# Surrogate-model predictions for known or invented materials (not first-principles results)

Within ML-r2SCAN and r2SCAN+rVV10, Y2TeSe2 in Immm is found to have a static dielectric constant κ of 14.4.
BeSiSnHgSe₂ in Pmn2₁, No. 31 was studied in ML-r2SCAN and r2SCAN+rVV10, where its static dielectric constant κ equals 15.5.
Within ML-r2SCAN and r2SCAN+rVV10, SrMgZnBi₂ in Cmc2₁, No. 36 is found to have a static dielectric constant κ of 23.9.
shimazakiite-4O (Ca₂B₂O₅) was studied in ML-r2SCAN, where its static dielectric constant κ equals 7.6.
Within ML-r2SCAN+U, with PBEsol+U's ε∞, FeTi₆NbO₁₆ in C2/m, No. 12 is found to have a static dielectric constant κ of 147.
Within ML-r2SCAN, LaMgAgAs₂ in P3m1, No. 156 is found to have a static dielectric constant κ of 21.4.
Within ML-r2SCAN+U, with HSE06's ε∞, CaReF₆ in R3̄, No. 148 is found to have a static dielectric constant κ of 4.60.
Within ML-PBE0, Na2PbF6 in P-31m is found to have a static dielectric constant κ of 5.54.
BaPuO₄ in Pbcm, No. 57 was studied in ML-r2SCAN, where its static dielectric constant κ equals 17.5.
SrCuGeTe₃P₂O₁₆ in P1̄, No. 2 was studied in ML-r2SCAN, where its static dielectric constant κ equals 13.5.
Within ML-HSE06, CdMgAl₄O₈ in P2₁/m, No. 11 is found to have a static dielectric constant κ of 10.8.
YMgLaSe4 in Imma was studied in ML-r2SCAN and r2SCAN+rVV10, where its static dielectric constant κ equals 13.1.
Within ML-r2SCAN, BaAu₂P₂S₆ in P1̄, No. 2 is found to have a static dielectric constant κ of 9.1.
Within ML-r2SCAN and r2SCAN+rVV10, CsSeCN in Pnma, No. 62 is found to have a static dielectric constant κ of 5.15.
RbPbCl₃ in Cmcm, No. 63 was studied in ML-r2SCAN and r2SCAN+rVV10, where its static dielectric constant κ equals 15.6.
K₃Na₃La₄B₆O₁₈ in P4/mbm, No. 127 was studied in ML-r2SCAN, where its static dielectric constant κ equals 11.5.
Ba₄TeS₃ in P3̄, No. 147 was studied in ML-r2SCAN and r2SCAN+rVV10, where its static dielectric constant κ equals 12.4.
Y7AlW8O32 in P1 was studied in ML-r2SCAN+U and HSE06, where its static dielectric constant κ equals 17.6.
Within ML-r2SCAN, RaSr2Bi6O12 in P42/mbc is found to have a static dielectric constant κ of 23.6.
ZnAl4As4Te in I-4 was studied in ML-r2SCAN, where its static dielectric constant κ equals 10.7.
Cs6Ga3IrPb6O15 in P-1 was studied in ML-r2SCAN, where its static dielectric constant κ equals 11.9.
Within ML-HSE06, Be₂TiO₄ in P4₁22, No. 91 is found to have a static dielectric constant κ of 19.1.
Bi₂Te₅ in C2/m, No. 12 was studied in ML-r2SCAN and r2SCAN+rVV10, where its static dielectric constant κ equals 71.
MgSe₂ in Pm3̄m, No. 221 was studied in ML-r2SCAN, where its static dielectric constant κ equals 10.8.